Calculated results with some random noise added

InGaZnO4 in P2/m, Li_Zn substitutional defect with Li on the Zn sublattice as its nearest neighbour, an ordered alloy
functional: approximate HSE06
reaction energy gain for Li_Zn(-1) + Li_Zn(0) → Li_Zn–Li_Zn(-1): 0.58 eV

m-ZrO2, 1NN complex of interstitial H with the H_i defect
functional: approximate HSE06
energy lowering upon pairing, H_i(+1) + H_i(+1) → H_i–H_i(+2): -0.59 eV

wurtzite AlN, Ca on Al's site next to O on N's site
functional: approximate HSE06
pair binding energy at total charge 0: 1.77 eV

bulk 2H-WSe2, nearest-neighbor pair of a Nb_W substitution and nitrogen on the selenium site
functional: approximate HSE06
binding energy with the Fermi level at the valence band's top: 0.46 eV

β-Ga2O3 in C2/m, Al on Ga's site next to Zn on Ga's site
functional: approximate HSE06
binding energy (positive if they attract) (Al_Ga(0) + Zn_Ga(0) → Al_Ga–Zn_Ga(0)): -0.08 eV

hexagonal GaN, complex of substitutional Fe on the Ga sublattice and a Si atom occupying a Ga site
functional: approximate HSE06
E_B (neutral): 0.94 eV

hexagonal BN, C on B's site next to O on N's site
functional: approximate HSE06
fixed-charge binding energy (q = +1): -0.46 eV

4H-SiC, substitutional B on the C site as a nearest neighbour of B occupying one Si site
functional: approximate HSE06
binding energy when E_F lies at mid-gap: -0.19 eV

α-Al2O3 in R-3c, C on O's site next to Cl on O's site
functional: approximate HSE06
binding energy (positive if they attract) (C_O(-1) + Cl_O(+1) → C_O–Cl_O(0)): 0.96 eV

zinc-blende InP, H interstitial immediately neighbouring N on the P sublattice
functional: approximate HSE06
complex binding energy, N_P(0) + H_i(+1) → N_P–H_i(+1): 1.23 eV

diamond, Mg occupying one C site and Mg at a site normally held by C side by side
functional: approximate HSE06
binding energy evaluated at mid-gap: 4.15 eV

ZB GaAs, O on As's site next to interstitial H
functional: approximate HSE06
binding energy (positive if they attract) (O_As(+1) + H_i(-1) → O_As–H_i(0)): 2.38 eV

zinc-blende SiGe, F_i-H_i pair, an ordered alloy
functional: approximate HSE06
remark: F_i can rearrange into a lower defect
complex binding energy with E_F at the conduction band's bottom: 0.22 eV

monoclinic HfO2, one Zr atom in place of a host Hf atom in the first coordination shell of a vacancy left by a missing O atom
functional: approximate HSE06
binding energy (positive if they attract) (Zr_Hf(0) + v_O(-1) → Zr_Hf–v_O(-1)): 0.07 eV

HfZrO4 in Pc, Ga atom occupying a Hf site paired with Si substituting for Hf, an ordered alloy
functional: approximate HSE06
remark: the host may rearrange around Ga_Hf–Si_Hf(+2); the host may rearrange around Ga_Hf(+1)
fixed-charge binding energy for Ga_Hf(+1) + Si_Hf(+1) → Ga_Hf–Si_Hf(+2): 0.28 eV

wurtzite ZnO, nearest-neighbour pair of a vacant Zn site and the S_O substitutional defect
functional: approximate HSE06
remark: S_O–v_Zn can rearrange into a lower defect
binding energy of the +1 complex: 2.69 eV

zircon-type HfSiO4, Ti on the Hf sublattice and one F atom in place of a host O atom side by side
functional: approximate HSE06
remark: the host may rearrange around F_O(-1)
reaction energy gain for F_O(-1) + Ti_Hf(-2) → F_O–Ti_Hf(-3): -1.16 eV

2H-WS2 in P63/mmc, V_S defect and the N-on-S substitution on neighbouring sites
functional: approximate HSE06
remark: N_S–v_S(-2) has its parts in two layers
complex binding energy, N_S(-1) + v_S(-1) → N_S–v_S(-2): -0.13 eV

diamond cubic Si, one Au atom in place of a host Si atom next to a single Cr interstitial
functional: approximate HSE06
binding energy when E_F lies at mid-gap: 1.43 eV

cuprite (Cu2O), sodium substituting for copper next to a V_O vacancy
functional: approximate HSE06
fixed-charge binding energy for Na_Cu(0) + v_O(0) → Na_Cu–v_O(0): -0.42 eV

rhombohedral perovskite LaAlO3, complex of Hf substituting for Al and the Sr-on-La substitution at nearest-neighbour separation
functional: approximate HSE06
binding energy (positive if they attract) (Hf_Al(+1) + Sr_La(+1) → Hf_Al–Sr_La(+2)): 0.11 eV

rutile SnO2 in P42/mnm, complex of a vacant O site and a single F atom replacing O at nearest-neighbour separation
functional: approximate HSE06
energy released by the reaction F_O(+1) + v_O(0) → F_O–v_O(+1): 0.61 eV

zircon (ZrSiO4), F substituting for O with Y substituting for Zr as its nearest neighbour
functional: approximate HSE06
remark: the host may rearrange around F_O–Y_Zr(-2); the host may rearrange around F_O(-1)
energy lowering upon pairing, F_O(-1) + Y_Zr(-1) → F_O–Y_Zr(-2): -0.22 eV

zinc-blende ZnTe, P on Te's site next to a vacancy of Zn
functional: approximate HSE06
remark: P_Te–v_Zn can rearrange into a lower defect
binding energy (Fermi level at mid-gap): -0.85 eV